Calculated results with some random noise added

Al on Hf's site next to F on O's site in polar orthorhombic HfO2 was studied in approximate HSE06, where its ε(0/-2) − E_V equals 5.56 eV.